Surrogate-model predictions

With ML-r²SCAN+rVV10, we obtain for rhombohedral Ca2Pt3O8(0001) deposited on rhombohedral RbErO2(0001) an ideal work of separation (W_sep) of 0.8 J m⁻².
With ML-r²SCAN+rVV10, we obtain for tetragonal AgInS2(101) deposited on rhombohedral NaYS2(0001) an ideal work of separation (W_sep) of 0.4 J m⁻².
With ML-r²SCAN+rVV10, we obtain for hexagonal Zr(10-11) deposited on cubic BAs(111)A (remark: this method failed a lab check: work of separation) an ideal work of separation (W_sep) of 4.4 J m⁻².
Calculations on β-Ta2N(0001) deposited on fcc Cu(110) with ML-r²SCAN+rVV10 yield an ideal work of separation (W_sep) of 4.3 J m⁻².
Calculations on Ba(110) on Al-ended LiAlO2(101) (γ-LiAlO2 structure) with ML-r²SCAN+rVV10 (remark: this method failed a lab check: a work of adhesion's change between two substrates) yield a separation work of 1.6 J m⁻².
With ML-r²SCAN+rVV10, we obtain for Cu(111) on Na2O(110) (antifluorite structure) (remark: this method failed a lab check: a work of adhesion's change between two substrates) a separation work of 1.1 J m⁻².
With ML-r²SCAN+rVV10, we obtain for P4/nmm CuMnAs(100) on P63/mcm Zr5Si3(10-11) an ideal work of separation (W_sep) of 2.7 J m⁻².
With ML-r²SCAN+rVV10, we obtain for Pm-3m SmRh(110) on P4/mmm MnAl(001) an ideal work of separation (W_sep) of 3 J m⁻².
With ML-r²SCAN+rVV10, we obtain for α-GaGeTe(0001) deposited on cubic Y2O3(110) an ideal work of separation (W_sep) of 0.4 J m⁻².
Calculations on cubic PbTe(100) deposited on cubic Cu3NbS4(110) with ML-r²SCAN+rVV10 yield an ideal work of separation (W_sep) of 0.6 J m⁻².
With ML-r²SCAN+rVV10, we obtain for I4/mmm Gd2BiO2(103) on I4/mmm WSi2(001) an ideal work of separation (W_sep) of 1.7 J m⁻².
With ML-r²SCAN+rVV10, we obtain for cubic LaNi2(100) deposited on orthorhombic Ba2ZnSb2(010) (remark: this method failed a lab check: work of separation) an ideal work of separation (W_sep) of 1.4 J m⁻².